Surrogate-model predictions

Formula; System; Theory; Remark; (0/−) charge transition level below the CBM [eV]
4H-SiC; oxygen–scandium defect pair (Oᵢ–Sc_Si); surrogate HSE06; shallow levels aren't counted; 2.07